Surrogate-model predictions for real and hypothetical materials

Calculations on Sr on Sc's site in Sr2ScGaS5 (Cmc21) with ML-r2SCAN with HSE06 band edges (remark: further charges may be stable) yield a transition level above valence band (0/-1) of 0.54 eV.
With ML-r2SCAN+rVV10 with HSE06 band edges, we obtain for the C2/c NdNbO4 (22-1)/Pm-3m SrTiO3 (100) heterojunction (remark: 4f levels left out) a valence offset (film less substrate) of -0.55 eV.
With ML-r²SCAN, we obtain for amorphous Co36P33Fe31 (remark: a learned potential made the glass) a density of 7.15 g/cm³.
With ML-r²SCAN, we obtain for UPa2Al6N3 (P2_1/m) a shear modulus of 64 GPa.